Properties predicted by machine learning for real and hypothetical materials.

Calculations on amorphous Hf0.5Sc0.5O1.5N0.17 on Ga2AsP with ML-r²SCAN with hybrid band edges (remark: a learned potential made the glass; this method failed a lab check) yield an electron barrier of 1.43 eV.
Calculations on a SiGe3 channel with a Sc0.7Si0.3O1.65 dielectric with ML-r²SCAN with hybrid band edges (remark: a learned potential made the glass; this method failed a lab check) yield an electron barrier of 2.80 eV.
With ML-r²SCAN with hybrid band edges, we obtain for an InGaAs2 channel with a Sr0.6Ta0.4O1.6 dielectric (remark: a learned potential made the glass; this method failed a lab check) an electron barrier of 2.69 eV.
With ML-r²SCAN with hybrid band edges, we obtain for a 4H-SiC channel with a Tm2Ti2O7 dielectric (remark: a learned potential made the glass; this method failed a lab check; 4f levels left out) an electron barrier of -0.19 eV.
With ML-r²SCAN with hybrid band edges, we obtain for a Si channel with a MgSrO2 dielectric (remark: a learned potential made the glass; this method failed a lab check) an electron barrier of 1.26 eV.
Calculations on a 1L WS2 channel with an YN0.78O0.33 dielectric with ML-r²SCAN with hybrid band edges (remark: a learned potential made the glass; this method failed a lab check) yield an electron barrier of 1.58 eV.
Calculations on a Si channel with a Hf0.1Si0.9O2 dielectric with ML-r²SCAN with hybrid band edges (remark: a learned potential made the glass; this method failed a lab check) yield an electron barrier of 2.95 eV.
With ML-r²SCAN with hybrid band edges, we obtain for an InGaAs2 channel with a Ga0.9Mg0.1O1.45 dielectric (remark: a learned potential made the glass; this method failed a lab check) an electron barrier of 0.82 eV.
With ML-r²SCAN with hybrid band edges, we obtain for a 4H-SiC channel with a Lu0.8Si0.2O1.6 dielectric (remark: a learned potential made the glass; this method failed a lab check) an electron barrier of 0.71 eV.
Calculations on amorphous Ti0.8Sc0.2O1.9 on 4H-SiC with ML-r²SCAN with hybrid band edges (remark: a learned potential made the glass; this method failed a lab check) yield an electron barrier of -0.36 eV.
With ML-r²SCAN with hybrid band edges, we obtain for a Ge channel with a Hf0.6Y0.4O1.8 dielectric (remark: a learned potential made the glass; this method failed a lab check) an electron barrier of 2.73 eV.
Calculations on amorphous Nb0.6Ga0.4O2.1 on GaN with ML-r²SCAN with hybrid band edges (remark: a learned potential made the glass; this method failed a lab check) yield an electron barrier of 1.13 eV.
Calculations on amorphous Ti0.9Zr0.1O2 on 4H-SiC with ML-r²SCAN with hybrid band edges (remark: a learned potential made the glass; this method failed a lab check) yield an electron barrier of -0.40 eV.
With ML-r²SCAN with hybrid band edges, we obtain for a GaN channel with a Lu0.7In0.3O1.5 dielectric (remark: a learned potential made the glass; this method failed a lab check) an electron barrier of -0.08 eV.
Calculations on amorphous Pr0.9Al0.1O1.5 on In2AsP with ML-r²SCAN with hybrid band edges (remark: a learned potential made the glass; this method failed a lab check; 4f levels left out) yield an electron barrier of 2.82 eV.
Calculations on a Si channel with a Sc0.9Sr0.1O1.45 dielectric with ML-r²SCAN with hybrid band edges (remark: a learned potential made the glass; this method failed a lab check) yield an electron barrier of 1.63 eV.
With ML-r²SCAN with hybrid band edges, we obtain for a GaN channel with an Al0.8Tm0.2O1.09N0.27 dielectric (remark: a learned potential made the glass; this method failed a lab check; 4f levels left out) an electron barrier of 1.92 eV.
With ML-r²SCAN with hybrid band edges, we obtain for amorphous Y0.8Nb0.2O1.7 on GaN (remark: a learned potential made the glass; this method failed a lab check) an electron barrier of 1.27 eV.
With ML-r²SCAN with hybrid band edges, we obtain for a GaN channel with a Sn0.4Zr0.6O2 dielectric (remark: a learned potential made the glass; this method failed a lab check) an electron barrier of 0.24 eV.
Calculations on a Si channel with a CaSiO3 dielectric with ML-r²SCAN with hybrid band edges (remark: a learned potential made the glass; this method failed a lab check) yield an electron barrier of 2.11 eV.
Calculations on a GaN channel with a SmScO3 dielectric with ML-r²SCAN with hybrid band edges (remark: a learned potential made the glass; this method failed a lab check; 4f levels left out) yield an electron barrier of 1.49 eV.
With ML-r²SCAN with hybrid band edges, we obtain for a 1L WS2 channel with a Sc0.6Si0.4N1.7 dielectric (remark: a learned potential made the glass; this method failed a lab check) an electron barrier of 0.95 eV.
With ML-r²SCAN with hybrid band edges, we obtain for a Ge7Sn channel with a Nd0.5Zr0.5O1.5N0.17 dielectric (remark: a learned potential made the glass; this method failed a lab check; 4f levels left out) an electron barrier of 2.68 eV.
With ML-r²SCAN with hybrid band edges, we obtain for a GaN channel with a Ti0.6In0.4O1.8 dielectric (remark: a learned potential made the glass; this method failed a lab check) an electron barrier of 0.39 eV.
Calculations on amorphous Nd0.8Y0.2O1.29N0.14 on 4H-SiC with ML-r²SCAN with hybrid band edges (remark: a learned potential made the glass; this method failed a lab check; 4f levels left out) yield an electron barrier of -0.17 eV.
Calculations on a Si channel with an Al0.8B0.2O0.33N0.78 dielectric with ML-r²SCAN with hybrid band edges (remark: a learned potential made the glass; this method failed a lab check) yield an electron barrier of 1.30 eV.
With ML-r²SCAN with hybrid band edges, we obtain for amorphous Zr0.9Y0.1O1.95 on SiGe (remark: a learned potential made the glass; this method failed a lab check) an electron barrier of 1.56 eV.
Calculations on an InGaAs2 channel with a Nb0.8Hf0.2O2.4 dielectric with ML-r²SCAN with hybrid band edges (remark: a learned potential made the glass; this method failed a lab check) yield an electron barrier of 1.58 eV.
Calculations on amorphous Y0.6Al0.4O1.09N0.27 on monolayer MoS2 with ML-r²SCAN with hybrid band edges (remark: a learned potential made the glass; this method failed a lab check) yield an electron barrier of 2.91 eV.
With ML-r²SCAN with hybrid band edges, we obtain for amorphous Dy0.7Hf0.3O1.65 on GaN (remark: a learned potential made the glass; this method failed a lab check; 4f levels left out) an electron barrier of 1.53 eV.
Calculations on a 1L MoS2 channel with a Ta0.7Si0.3O2.35 dielectric with ML-r²SCAN with hybrid band edges (remark: a learned potential made the glass; this method failed a lab check) yield an electron barrier of 1.23 eV.
With ML-r²SCAN with hybrid band edges, we obtain for an InP channel with a Ca2La2O5 dielectric (remark: a learned potential made the glass; this method failed a lab check) an electron barrier of 2.29 eV.